Machine-learning estimates for materials that may not exist:

[ML-r2SCAN] Hf2Ni3Ga in No. 166: Poisson ratio = 0.295
[ML-r2SCAN] Pt7Sr in Fm-3m: mean interband ε2 from 800 to 2500 nm = 54.1
[ML-r2SCAN] LiCd(CO3)(OH) in Pmn21: total infrared intensity = 5638 km/mol
[ML-r2SCAN] Sc2RuZn in No. 123: interband ε2 (1 eV) = 14.3
[ML-r2SCAN] SrGa4Co2Rh2Au in No. 38: colour CIELAB (L*) = 78.6
[ML-r2SCAN] Zr2Al10HgPPt9 in I4/mmm: reflectance (650 nm) = 54.1 %
[ML-r2SCAN] Sr4Ga8NiSn3Sb3Au in No. 115: states at Fermi level with spin-orbit coupling = 0.282 per eV per atom
[ML-r2SCAN] CaPF7 in No. 11: predicted gap slope with log volume = -3.36 eV
[ML-r2SCAN+U] CrVMo2O6 in No. 146: distance to the next valence band of its spin = 0.009 eV
[ML-r2SCAN] Sr2YNbN4 in No. 31: vibrational free energy (600 K) = -73 meV/atom
[ML-r2SCAN] Mn2SiS4 in No. 62: largest spin moment within a sphere = 4.34 μB
[ML-r2SCAN] Ti2CoAl8 in No. 123: interband ε2 (0.5 eV) = 48
[ML-r2SCAN] Zr2YSi6 in P4/ncc: reflectance (450 nm) = 53.3 %
[ML-r2SCAN and r2SCAN+rVV10] BaLaCuSe3 in No. 63: reflectance below the gap = 0.193
[ML-r2SCAN] CaIrGa3Zn in No. 51: lowest plasma frequency = 3.29 eV
[ML-HSE06] Al3BO6 in No. 119, neutral V_O defect: change of the net moment by a vacancy = 0.003 μB
[ML-r2SCAN] Ni5AuSi2 in No. 71: resistivity times mean free path along best axis = 9.8 ×10⁻¹⁶ Ω m²
[ML-r2SCAN+rVV10 with HSE06 band edges] AgPtAl2Te4 in No. 82, Al_Pt defect, defect formation energy minimized over growth conditions (remark: further charges may be stable): formation energy with Fermi level at valence band top (charge -1) = 1.98 eV
[ML-PBEsol+U] Sr2VIn2O9 in No. 2: elastic constant (C66) = 31.1 GPa
[ML-r2SCAN] FrPd2F5 in No. 74: distance to the next valence band = 0.725 eV
[ML-r2SCAN] ScRuAl4 in Pmma: spin polarisation of current = 8 %
[ML-r2SCAN] Mg2Pd8Bi in No. 12: interband ε2 (1 eV) = 38.8
[ML-r2SCAN+SOC] SrPtTeCl6 in No. 149: conduction spin splitting = 72.0 meV
[ML-r2SCAN] Pd3Cu2Au2 in No. 12: permittivity at 633 nm (ε2) = 17.2